Within ML-r2SCAN meta-GGA, V_Al⁰ in monoclinic Sr2Fe2Ge2Al (#12) (Al-rich regime) is found to have an E_f of 1.91 eV.
Within ML-r2SCAN+rVV10, V_S⁰ in orthorhombic YYbS3 (#63) (S-rich regime) is found to have an E_f of 1.55 eV.
Within ML-r2SCAN meta-GGA, a neutral Co vacancy in Mn4CoGeC2 (P-6m2) (Co-rich) is found to have an E_f of 0.84 eV.
Within ML-r2SCAN+rVV10, V_Si⁰ in rhombohedral SbSiS3 (#148) (Si-rich regime) is found to have an E_f of 1.75 eV.
Within ML-r2SCAN meta-GGA, V_F⁰ in trigonal AlAgCaF6 (#163) (F-rich regime) is found to have an E_f of 5.77 eV.
Within ML-r2SCAN meta-GGA, Vac_Ga⁰ in trigonal TbVGa2Si2Ni5 (#164) (Ga-rich regime) is found to have an E_f of 2.15 eV.
Within ML-r2SCAN meta-GGA, V_Zn⁰ in triclinic Zn3Ca8 (#2) (Zn-rich regime) is found to have an E_f of 0.68 eV.
V_Sb⁰ in monoclinic PdMnSb6 (#12) (Sb-rich regime) was studied in ML-r2SCAN meta-GGA, where its E_f equals 1.12 eV.
Within ML-r2SCAN meta-GGA, a neutral Zr vacancy in ZrNi2Si (P63/mmc) (Zr-rich) is found to have an E_f of 4.18 eV.
A neutral Au vacancy in Ba6Pt3Au (P21/m) (Au-rich) was studied in ML-r2SCAN+rVV10, where its E_f equals 1.39 eV.
Within ML-r2SCAN meta-GGA, a neutral Cs vacancy in CsAlSeS (Cc) (Cs-rich) is found to have an E_f of 4.22 eV.
V_Cr⁰ in tetragonal Pt2Cr3 (#139) (Cr-rich regime) was studied in ML-r2SCAN meta-GGA, where its E_f equals 1.63 eV.
A neutral Mn vacancy in Sc3Mn2Sb3O14 (R-3m) (Mn-rich) was studied in ML-r2SCAN+U, where its E_f equals 4.05 eV.
Within ML-r2SCAN meta-GGA, V_O⁰ in hexagonal CuLa4OSe6 (#186) (O-rich regime) is found to have an E_f of 5.59 eV.
Within ML-r2SCAN+U, V_O⁰ in trigonal Co2H10C7SN2O15 (#164) (O-rich regime) is found to have an E_f of 3.21 eV.
Within ML-r2SCAN meta-GGA, V_In⁰ in monoclinic In2Ni9Mo (#11) (In-rich regime) is found to have an E_f of 1.93 eV.
Within ML-r2SCAN meta-GGA, a neutral O vacancy in Cd2PtIrO6 (P21/c) (O-rich) is found to have an E_f of 2.71 eV.
V_N⁰ in orthorhombic Hf6NaN4 (#63) (N-rich regime) was studied in ML-r2SCAN meta-GGA, where its E_f equals 3.60 eV.
V_Y⁰ in cubic GaCu4Y (#216) (Y-rich regime) was studied in ML-r2SCAN meta-GGA, where its E_f equals 2.59 eV.
V_S⁰ in orthorhombic W2Rb2S3 (#74) (S-rich regime) was studied in ML-r2SCAN meta-GGA, where its E_f equals 3.83 eV.
A neutral O vacancy in K4LaGe2Te2O14 (P-1) (O-rich) was studied in ML-r2SCAN meta-GGA, where its E_f equals 0.40 eV.
A neutral Ga vacancy in Ca2AgGa7 (P-4m2) (Ga-rich) was studied in ML-r2SCAN meta-GGA, where its E_f equals 0.60 eV.
Within ML-r2SCAN+rVV10, a neutral Te vacancy in Cu2MgGeTe4 (I-42m) (Te-rich) is found to have an E_f of 2.10 eV.
Within ML-r2SCAN meta-GGA, V_Fe⁰ in cubic iron monoarsenide (FeAs) (#216) (Fe-rich regime) is found to have an E_f of 1.00 eV.
Vac_Si⁰ in tetragonal VFe2Si (#139) (Si-rich regime) was studied in ML-r2SCAN meta-GGA, where its E_f equals 3.25 eV.
Within ML-r2SCAN meta-GGA, V_Ba⁰ in rhombohedral SnCo14Mn6Ta3Ba5 (#146) (Ba-rich regime) is found to have an E_f of 1.24 eV.
Within ML-r2SCAN meta-GGA, V_Mn⁰ in orthorhombic Al4MnLa (#63) (Mn-rich regime) is found to have an E_f of 1.07 eV.
A neutral Te vacancy in Cs3Co3Ni13Te9Mo9 (Fm-3m) (Te-rich) was studied in ML-r2SCAN+rVV10, where its E_f equals 3.29 eV.
Within ML-r2SCAN meta-GGA, V_N⁰ in rhombohedral Zr3TiMg2Li4N8 (#166) (N-rich regime) is found to have an E_f of 3.50 eV.
V_Th⁰ in trigonal Pt2Th3Ge4 (#164) (Th-rich regime) was studied in ML-r2SCAN meta-GGA, where its E_f equals 4.35 eV.
Within ML-r2SCAN meta-GGA, V_Y⁰ in trigonal YBa3H9 (#156) (Y-rich regime) is found to have an E_f of 5.40 eV.
A neutral O vacancy in Gd2MgGeO6 (P21/c) (O-rich) was studied in ML-r2SCAN meta-GGA, where its E_f equals 5.67 eV.